{"formula": "PbSnO3/LaSc0.75In0.25O3 heterojunction, (001) orientation, at the in-plane lattice constant of LaInO3", "xc": "an ML model of a dielectric-dependent hybrid with spin–orbit coupling", "remark": "this method failed a lab check", "hole barrier from the first layer into the second [eV]": 0.50}
{"formula": "BeTa2O6", "sg": "Pbcn", "case": "(001) slab", "xc": "ML-r2SCAN", "ionization energy [eV]": 7.94}
{"formula": "Sn", "sg": "I4/mmm", "case": "Mn at infinite dilution", "xc": "ML-r2SCAN", "heat of solution from its element [eV]": 0.49}
{"formula": "Ba6Tl2W5O18F8", "sg": "R-3m", "xc": "ML-r²SCAN+rVV10", "formation energy [eV/atom]": -3.00}
{"formula": "P-4m2 InGaAs2(100) [zincblende (110)] on F-43m DyNiSb(110)", "xc": "ML-r²SCAN+rVV10 with HSE06 band edges", "remark": "4f levels left out", "valence offset (film less substrate) [eV]": -0.42}
{"formula": "RuAl–GaN (10-10) interface", "xc": "ML-r2SCAN", "interface energy [J/m²]": 1.93}
{"formula": "Ca2InAl", "sg": "P4/mmm", "xc": "ML-r2SCAN", "formation energy [eV/atom]": -0.40}
{"formula": "monolayer PtTe2 on RhTe2", "xc": "ML-r²SCAN+rVV10", "unrelaxed work of separation [J/m²]": 0.53}
{"formula": "CaGe on β-Ga2O3(100)", "xc": "ML-r²SCAN with HSE06 band edges", "remark": "this method failed a lab check", "electron barrier [eV]": -0.02}
{"formula": "MgAl2Sn3Se10", "sg": "Amm2", "xc": "ML-HSE06", "predicted band gap [eV]": 1.20}
{"formula": "CuZn3InS5", "sg": "Cm", "xc": "ML-HSEsol", "static dielectric constant": 8.7}
{"formula": "Zr2ScSiTc2O11", "sg": "C2/m", "xc": "ML-r²SCAN+U and HSE06", "static dielectric constant": 23.4}
{"formula": "Cd17Cu6Ge4Se28", "sg": "R3m", "case": "Cu vacancy", "xc": "ML-r²SCAN with HSE06 band edges", "remark": "further charges may be stable", "transition level above valence band (0/-1) [eV]": 0.09}
{"formula": "In2VF4", "sg": "Pbam", "xc": "ML-r²SCAN+U", "shear modulus [GPa]": 12.2}
{"formula": "Ca2SiO4 (100) deposited on AlN (11-20)", "xc": "ML-r²SCAN+rVV10", "remark": "this method failed a lab check", "work of separation [J/m²]": 1.49}
{"formula": "Ca10Sc12AlCo3Ag", "sg": "R3m", "xc": "ML-r2SCAN", "bulk modulus [GPa]": 33.5}
{"formula": "Ta2TiNbCdB5O18", "sg": "P-1", "case": "Ti-on-B antisite, in the growth that favours it most", "xc": "ML-r²SCAN with HSE06 band edges", "remark": "further charges may be stable", "formation energy with Fermi level in mid gap [eV]": -0.05}
{"formula": "MgSiN2", "sg": "R3m", "xc": "ML-r²SCAN+rVV10", "predicted band gap [eV]": 2.42}
{"formula": "TiHf3As4", "sg": "Pm-3m", "case": "(221) surface", "xc": "ML-r2SCAN", "surface energy [J/m2]": 1.20}
{"formula": "crystalline Ti3AlN4/amorphous SiO2 interface", "xc": "ML-r2SCAN", "remark": "a learned potential made the glass", "unrelaxed work of separation [J/m²]": 0.97}
{"formula": "bcc Cr", "case": "Rh at infinite dilution", "xc": "ML-r2SCAN", "heat of solution from its element [eV]": 0.19}
{"formula": "LaAg2Ir9", "sg": "R-3m", "case": "Ir hopping between interstitial positions, path: the easiest", "xc": "ML-r²SCAN on a learned potential's paths", "migration barrier [eV]": 1.20}
{"formula": "InGeSiAs", "sg": "Cc", "xc": "ML-r2SCAN", "hole mass [m_e]": 0.253}
{"formula": "KNaTmP7", "sg": "Pbca", "xc": "ML-r2SCAN", "formation energy [eV/atom]": -0.64}
{"formula": "ScRh3–Si (110) interface", "xc": "ML-r²SCAN with HSE06 band edges", "remark": "this method failed a lab check", "electron barrier [eV]": 0.57}
{"formula": "CsScAu2Sb2", "sg": "P63/mmc", "xc": "ML-r2SCAN", "plasma frequency [eV]": 1.83}
{"formula": "Ge13Si21Te36Se30 glass (at.%)", "xc": "an ML model of a learned potential", "density [g/cm³]": 4.07}
{"formula": "Ag2MgSnTe4", "sg": "C2", "xc": "ML-r²SCAN and r²SCAN+rVV10", "static dielectric constant": 11.8}
{"formula": "PrAlO3 (01-12) on Cu3VSe4 (110), coincidence cell 2", "xc": "ML-r²SCAN+rVV10 with HSE06 band edges", "remark": "4f levels left out", "valence offset (film less substrate) [eV]": -1.48}
{"formula": "Mg2Ge3O8", "sg": "C2/m", "case": "(100) slab", "xc": "ML-r2SCAN", "ionization energy [eV]": 5.66}
{"formula": "BaO–HfO2–Al2O3 glass (43.7 mol% BaO, 41.4 mol% HfO2, 14.9 mol% Al2O3)", "xc": "ML-r2SCAN", "remark": "a learned potential made the glass", "static dielectric constant": 13.6}
{"formula": "amorphous P62Hf38 oxide", "xc": "ML-r²SCAN+rVV10", "remark": "a learned potential made the glass", "formation energy [eV/atom]": -2.89}